Approximate values from a learned model for known or invented materials.

We ran ML-r2SCAN+rVV10 on amorphous Ta19.4Bi8.4Al4.5O67.7 (remark: a learned potential made the glass) and found that its elastic modulus is 80 GPa.

When amorphous Lu–La–O–N (22 at.% Lu, 19.5 at.% La, 50.9 at.% O and 7.6 at.% N) is calculated with ML-r2SCAN+rVV10 (remark: a learned potential made the glass), the elastic modulus is 90 GPa.

We ran ML-r2SCAN+rVV10 on amorphous GeAsSe (atomic ratio Ge:As:Se = 65:13:22) (remark: a learned potential made the glass) and found that its elastic modulus is 54 GPa.

When amorphous Zn34.7Ga12.2O53.1 is calculated with ML-r2SCAN+rVV10 (remark: a learned potential made the glass), the elastic modulus is 91 GPa.

When amorphous Si35Ge36Sb5Te24 is calculated with ML-r2SCAN+rVV10 (remark: a learned potential made the glass), the elastic modulus is 56 GPa.

When amorphous Ge44As24Te32 is calculated with ML-r2SCAN+rVV10 (remark: a learned potential made the glass), the elastic modulus is 34.7 GPa.

We ran ML-r²SCAN on amorphous NiFeP (atomic ratio Ni:Fe:P = 84:4:12) (remark: a learned potential made the glass; the modulus is about 15% above a fully relaxed glass's) and found that its elastic modulus is 121 GPa.

We ran ML-r2SCAN+rVV10 on amorphous ZrFe (atomic ratio Zr:Fe = 57:43, ρ = 2.236 g/cm³) (remark: a learned potential made the glass) and found that its elastic modulus is 84 GPa.

When amorphous Zr55Zn40Si5 oxide is calculated with ML-r2SCAN+rVV10 (remark: a learned potential made the glass), the elastic modulus is 119 GPa.

We ran ML-r2SCAN+rVV10 on amorphous Hf27.3Ba3.8Zr3.5O65.4 (remark: a learned potential made the glass) and found that its elastic modulus is 126 GPa.

We ran ML-r²SCAN on amorphous AlGeB (atomic ratio Al:Ge:B = 92:3:5) (remark: a learned potential made the glass; the modulus is about 15% above a fully relaxed glass's) and found that its elastic modulus is 83 GPa.

We ran ML-r2SCAN+rVV10 on amorphous Y49Sc31La20 oxide (remark: a learned potential made the glass) and found that its elastic modulus is 109 GPa.

When amorphous N:H (44 at.% N and 56 at.% H, ρ = 2.518 g/cm³) is calculated with ML-r2SCAN+rVV10 (remark: a learned potential made the glass), the elastic modulus is 259 GPa.

We ran ML-r2SCAN+rVV10 on amorphous In22.1Zn6.4W4.9Sn4.1O62.5 (remark: a learned potential made the glass) and found that its elastic modulus is 99 GPa.

We ran ML-r2SCAN+rVV10 on amorphous Ta16.9Ga13.6Zn3.4O66.1 (remark: a learned potential made the glass) and found that its elastic modulus is 91 GPa.

We ran ML-r2SCAN+rVV10 on amorphous Zr15.8Bi14.7Nb4.6O65 (remark: a learned potential made the glass) and found that its elastic modulus is 80 GPa.

When amorphous SiTeSe (atomic ratio Si:Te:Se = 14:7:79) is calculated with ML-r2SCAN+rVV10 (remark: a learned potential made the glass), the elastic modulus is 12.3 GPa.

When amorphous Si23.7Ca12.1B1.9O62.3 is calculated with ML-r2SCAN+rVV10 (remark: a learned potential made the glass), the elastic modulus is 65 GPa.

When amorphous Si84Ni16 oxide is calculated with ML-r2SCAN+rVV10 (remark: a learned potential made the glass), the elastic modulus is 67 GPa.

When amorphous P60Ba27Hf13 oxynitride with 23% N is calculated with ML-r2SCAN+rVV10 (remark: a learned potential made the glass), the elastic modulus is 61 GPa.

We ran ML-r2SCAN+rVV10 on amorphous Sn25.5Ga9.4O65.1 (remark: a learned potential made the glass) and found that its elastic modulus is 131 GPa.

When amorphous La27.3Si5.7Hf4.9O62.1 is calculated with ML-r2SCAN+rVV10 (remark: a learned potential made the glass), the elastic modulus is 85 GPa.

We ran ML-r2SCAN+rVV10 on amorphous SnAsSbTe (atomic ratio Sn:As:Sb:Te = 13:24:33:30) (remark: a learned potential made the glass) and found that its elastic modulus is 28.0 GPa.

When amorphous Si88Y12 oxynitride with 50% N is calculated with ML-r2SCAN+rVV10 (remark: a learned potential made the glass), the elastic modulus is 151 GPa.

When amorphous FeSiB (atomic ratio Fe:Si:B = 75:8:17) is calculated with ML-r²SCAN (remark: a learned potential made the glass; the modulus is about 15% above a fully relaxed glass's), the elastic modulus is 172 GPa.

We ran ML-r2SCAN+rVV10 on amorphous Zr16.9Ta11.9Hf2.5O68.7 (remark: a learned potential made the glass) and found that its elastic modulus is 122 GPa.

We ran ML-r2SCAN+rVV10 on amorphous indium(III) oxide (remark: a learned potential made the glass) and found that its elastic modulus is 109 GPa.

We ran ML-r2SCAN+rVV10 on amorphous Al–Zr–Si–O–N (20.4 at.% Al, 12.1 at.% Zr, 9.2 at.% Si, 29.2 at.% O and 29.2 at.% N) (remark: a learned potential made the glass) and found that its elastic modulus is 166 GPa.

We ran ML-r2SCAN+rVV10 on amorphous As11Se80S9 (remark: a learned potential made the glass) and found that its elastic modulus is 11.9 GPa.

When amorphous Ge14.4Al10.5Si10.2O64.9 is calculated with ML-r2SCAN+rVV10 (remark: a learned potential made the glass), the elastic modulus is 67 GPa.

We ran ML-r2SCAN+rVV10 on amorphous Si19.2La10.8B6.1O63.8 (remark: a learned potential made the glass) and found that its elastic modulus is 65 GPa.

We ran ML-r2SCAN+rVV10 on amorphous Al28.2Hf6.8Nb2.6O62.4 (remark: a learned potential made the glass) and found that its elastic modulus is 155 GPa.